Within ML-DFT (r2SCAN), Ho$_{2}$CTe (space group R-3m) is found to have a bulk modulus B of 95 GPa. Within ML-DFT (r2SCAN), Cs$_{2}$Bi$_{4}$O$_{11}$ (cesium bismuth oxide) (space group C2/m) is found to have a bulk modulus B of 57 GPa. La$_{3}$SbAs (space group Pnma) was studied in ML-r2SCAN+rVV10, where its bulk modulus B equals 55 GPa. Within ML-DFT (r2SCAN), the Y-Zn-Al compound YZnAl$_{4}$ (space group Cmc2$_{1}$) is found to have a bulk modulus B of 80 GPa. Rh4Ge (space group I4/m) was studied in ML-DFT (r2SCAN), where its bulk modulus B equals 250 GPa. Within ML-DFT (r2SCAN), Mg2Zn2Ni (space group P4/m) is found to have a bulk modulus B of 74 GPa. triclinic V$_{2}$Mg$_{2}$O$_{7}$ was studied in ML-DFT (r2SCAN), where its bulk modulus B equals 91 GPa. Within ML-DFT (r2SCAN), Yb$_{4}$Ru$_{7}$Sb$_{6}$ (ytterbium ruthenium antimonide) (space group Im-3m) is found to have a bulk modulus B of 138 GPa. Within ML-r2SCAN+U, Li$_{3}$MgAg$_{3}$F$_{8}$ (lithium magnesium silver fluoride) (space group P-1) is found to have a bulk modulus B of 64 GPa. RaPa2O6 (space group P212121) was studied in ML-DFT (r2SCAN), where its bulk modulus B equals 109 GPa. Within ML-r2SCAN+rVV10, SnMgAg$_{2}$Se$_{3}$S (space group Pc) is found to have a bulk modulus B of 51.0 GPa. Within ML-DFT (r2SCAN), the Ba-Au-Sn compound BaAu$_{5}$Sn$_{3}$ (space group Cmcm) is found to have a bulk modulus B of 76 GPa.